Predictions of a model fitted to DFT (not calculations)

We ran ML-r²SCAN+rVV10 with HSE06 band edges on monolayer phosphorene on ZrSiSe (remark: this method failed a lab check) and found that its E_c − E_F at the interface is 0.95 eV.

When the 1L-phosphorene/IrTe2 interface is calculated with ML-r²SCAN+rVV10 with HSE06 band edges (remark: this method failed a lab check), the E_c − E_F at the interface is 1.07 eV.

When the 1L-MoS2/Mg(0001) interface is calculated with ML-r²SCAN+rVV10 with HSE06 band edges (remark: this method failed a lab check), the E_c − E_F at the interface is 0.39 eV.

When the 1L-MoTe2/TiS2 interface is calculated with ML-r²SCAN+rVV10 with HSE06 band edges (remark: this method failed a lab check), the E_c − E_F at the interface is 1.42 eV.

We ran ML-r²SCAN+rVV10 with HSE06 band edges on the 1L-HfSe2/PtTe interface (remark: this method failed a lab check) and found that its E_c − E_F at the interface is 0.26 eV.

When the 1L-antimonene/HfSiS interface is calculated with ML-r²SCAN+rVV10 with HSE06 band edges (remark: this method failed a lab check), the E_c − E_F at the interface is 1.22 eV.

When monolayer h-BN on ZrSiTe is calculated with ML-r²SCAN+rVV10 with HSE06 band edges (remark: this method failed a lab check), the E_c − E_F at the interface is 3.74 eV.

When the 1L-BiOCl/CuZn(110) interface is calculated with ML-r²SCAN+rVV10 with HSE06 band edges (remark: this method failed a lab check), the E_c − E_F at the interface is -0.12 eV.

When the 1L-GeSe/In(001) interface is calculated with ML-r²SCAN+rVV10 with HSE06 band edges (remark: this method failed a lab check), the E_c − E_F at the interface is 0.75 eV.

We ran ML-r²SCAN+rVV10 with HSE06 band edges on the 1L-WSe2/Nb2CS2 interface (remark: this method failed a lab check) and found that its E_c − E_F at the interface is 1.85 eV.

We ran ML-r²SCAN+rVV10 with HSE06 band edges on the 1L-BiOCl/Ru(11-20) interface (remark: this method failed a lab check) and found that its E_c − E_F at the interface is -0.35 eV.

When the 1L-PtTe2/Ru(10-11) interface is calculated with ML-r²SCAN+rVV10 with HSE06 band edges (remark: this method failed a lab check), the E_c − E_F at the interface is 1.07 eV.

We ran ML-r²SCAN+rVV10 with HSE06 band edges on monolayer PtSe2 on Ru(11-20) (remark: this method failed a lab check) and found that its E_c − E_F at the interface is 1.53 eV.

We ran ML-r²SCAN+rVV10 with HSE06 band edges on monolayer SnSe2 on TaS2 (remark: this method failed a lab check) and found that its E_c − E_F at the interface is 0.92 eV.

When the 1L-h-BN/IrTe2 interface is calculated with ML-r²SCAN+rVV10 with HSE06 band edges (remark: this method failed a lab check), the E_c − E_F at the interface is 3.79 eV.

When the 1L-ZrNCl/PdBi2 interface is calculated with ML-r²SCAN+rVV10 with HSE06 band edges (remark: this method failed a lab check), the E_c − E_F at the interface is 0.14 eV.